Approximate values from a learned model for known or invented materials (not first-principles results).

With ML-r2SCAN and HSE06, we obtain for KCuF3 [Amm2] an ε$_{∞}$ of 2.3.

With ML-HSE06, we obtain for Gd$_{2}$VO$_{4}$(AsO$_{4}$) [I$\bar{4}$m2] an ε$_{∞}$ of 3.5.